Machine-learned estimates follow: all values approximate what the named method would give, and none is a calculation or measurement. Some random noise has been added.

Here the interface segregation energy (lowest-energy interface site minus semiconductor bulk site) for substitutional nitrogen located at the Ge (001)/Y boundary (remark: an idealized interface) is given by ML-estimated r2SCAN meta-GGA as -3.9 eV.
Applied to an interstitial tungsten atom placed at the Gd5Si3 (relaxed from COD 1533596)-on-Si (111) interface (remark: an idealized interface), ML-estimated r2SCAN meta-GGA gives the segregation energy (minimum dopant energy over interface sites minus its energy within the semiconductor) as -3.3 eV.
According to ML-estimated r2SCAN meta-GGA, the best-site segregation energy for beryllium at a site normally held by Ge at an interface site in the Ni2Si/Ge (001) stack (remark: an idealized interface) equals about -0.84 eV.
Entry for the nitrogen-on-Ge substitution placed at the Hf3Si2-on-Ge (111) interface (remark: an idealized interface): ML-estimated r2SCAN meta-GGA solute segregation energy (energy with the dopant at its preferred interface site less that with it in the semiconductor) = -4.3 eV.
System: nitrogen at a site normally held by Si where AuGa meets SiGe (110) (remark: an idealized interface); functional: ML-estimated r2SCAN meta-GGA; dopant segregation energy (best interface site relative to the semiconductor interior, negative if the interface is preferred): about -2.0 eV.
Evaluating the segregation energy (energy change on moving the dopant from inside the semiconductor to its most stable interface site) for interstitial chromium at the interface between LaGe and Si (111) (remark: an idealized interface) with ML-estimated r2SCAN meta-GGA gives -1.29 eV.
For ruthenium at an interstitial site at the Er3Si5/Si (110) interface (remark: an idealized interface), we find the ML-estimated r2SCAN meta-GGA interface segregation energy (lowest-energy interface site minus semiconductor bulk site) to be about -2.43 eV.
For the Hf5Ge3/Ge (111) heterointerface hosting tellurium on the Ge sublattice (remark: an idealized interface), the segregation energy expected from ML-estimated r2SCAN meta-GGA is -2.52 eV.
Method: ML-estimated r2SCAN meta-GGA; property: energy of segregation (dopant at the optimal interface site minus dopant in the semiconductor); structure: the TiIr3/Si (001) interface with a single boron interstitial (remark: an idealized interface); value: -3.7 eV.
